Estimates, from a fitted model

Columns: ML-estimated bandgap [electron-volts]; ML-estimated bulk modulus [gigapascals]; ML-estimated thermal conductivity [W/(m K)]
Ba3Sb2Se7, 1.42 31 0.65
Ca1 Cd5 Se6, 2.06 50 2.04
KSbSe6, 1.62 16 0.66
S(BrO3)2, 3.52 15 2.05
Ba₃AlSe₄Cl₀.₆F₀.₄, 3.36 40 0.70
Cc Na2HgGe2S6, 2.68 26 0.84
BaSn₀.₉Se₄Cu₂Ge₀.₁, 1.61 44 0.76
Bi1 Se3 Sn1, 0.54 41 0.81
P0.7Ga0.3I3, 2.14 9 0.61
Li2 S3 Si1, 4.18 40 4.29
Al₀.₉₉Cd₀.₀₁Sb₀.₉₇Te₀.₀₃, 1.66 56 19.6
O3 Pr1 Zn1 (Pnma), 3.47 160 2.99
ZnZrN2, 2.52 170 7.4
Cd0.98Zn0.02Rh2O4, 1.86 200 8.3
Co1 Na1 S2, 1.03 65 4.64
Cs3 Se32 Ta9 Te4, 0.91 28 0.83
Eu3Tl2Sn2S8, 1.65 34 0.93
Ge2 Pd1 S4, 1.68 29 3.36
Eu1 H4 N1 O8 Se2, 3.15 39 1.73
LiGa₀.₄In₀.₆Te₂, 1.79 29 2.50
KTe2Dy, 2.28 30 1.88
Rb1 Se1 (R3̄m), 1.87 16 0.84
In₀.₉₅Ga₀.₀₅Ag₁.₇₅Sb₅.₇₅Se₁₁, 0.96 34 0.54
Pt3 S4, 0.89 90 18.9